These calculated values have been blurred a little, so none is exact

| Formula | Space group | System | Theory | Remark | Binding energy (positive if they attract) (S_O(0) + Cu_i(+2) → S_O–Cu_i(+2)) [eV] |
|---|---|---|---|---|---|
| monoclinic HfO2 | P21/c | S in place of one O atom paired with interstitial Cu | approximate HSE06 | a level of S_O–Cu_i may be missing | 0.52 |